{"compound": "amorphous P65N35 at 2.384 g/cm³", "method": "ML-r2SCAN+rVV10", "remark": "a learned potential made the glass", "Young's modulus of elasticity [GPa]": 115}
{"compound": "amorphous Bi18Ta10.7Ti5.9O65.5", "method": "ML-r2SCAN+rVV10", "remark": "a learned potential made the glass", "Young's modulus of elasticity [GPa]": 68}